Estimated by a model fitted to DFT

Calculations on Na occupying one Hf site next to an interstitial Mn atom in monoclinic HfO2 with ML-HSE06 (remark: shallow levels aren't counted) yield a thermodynamic +3/+2 level above the valence band of 0.79 eV.

Calculations on silicon at an oxygen site next to an Y_Al substitution in θ-Al2O3 with ML-predicted HSE06 (remark: shallow levels aren't counted) yield a position of the +2/+1 level above the VBM of 2.74 eV.

With surrogate HSE06, we obtain for the Bi_Si-C_Si pair in 4H-SiC a binding energy for E_F pinned at mid-gap of 0.27 eV.

Calculations on Mg on Si's site next to P on O's site in α-quartz SiO2 with ML-estimated HSE06 yield an energy lowering upon pairing, Mg_Si(-2) + P_O(0) → Mg_Si–P_O(-2) of 0.61 eV.

Calculations on the Lu_Zn-N_i complex in crystalline InGaZnO4, with Ga and Zn ordered in rows with ML-HSE06 yield a binding energy for all-neutral constituents of 1.61 eV.

Calculations on a K atom at an interstitial site beside interstitial Ga in wurtzite GaN in P63mc with estimated HSE06 (remark: shallow levels aren't counted) yield a transition level above valence band (+2/0) of 2.98 eV.

With surrogate HSE06, we obtain for the Cr_i-O_i pair in c-Si a charge-neutral pair binding energy of 0.55 eV.

With surrogate r2SCAN, we obtain for Ti_i^+4 in ZrO2 in P42/nmc (tetragonal) a migration barrier of 2.39 eV.

Calculations on the Mo_Ga-N_O complex in β-Ga2O3 with ML-estimated HSE06 yield a binding energy of the neutral pair of 1.5 eV.